* ZrSi2-type hafnium digermanide (021)/rhombohedral Ga$_{7}$Te$_{10}$(01$\bar{1}$2) interface: ML-r2SCAN+rVV10 with HSE06 band edges (remark: this method failed a lab check) electron injection barrier 0.83 eV
* tetragonal TiAlN$_{2}$(001) [rock salt (100)]/indium monoselenide (0001) (P6$_{3}$/mmc) interface: ML-r2SCAN+rVV10 with HSE06 band edges (remark: this method failed a lab check) electron injection barrier 0.15 eV
* Fm-3m Ag(100) on F-43m TiNiSn(110): ML-r2SCAN+rVV10 with HSE06 band edges (remark: this method failed a lab check) electron injection barrier 0.15 eV
* tetragonal molybdenum disilicide (110)/tetragonal niobium dioxide (100) interface: ML-r2SCAN+rVV10 with HSE06 band edges (remark: this method failed a lab check) electron injection barrier 0.49 eV